Crystal; Method; Remark; Unrelaxed work of separation [J/m²]
NbW–amorphous Al2O3 interface; ML-DFT (r2SCAN); a learned potential made the glass; 2.7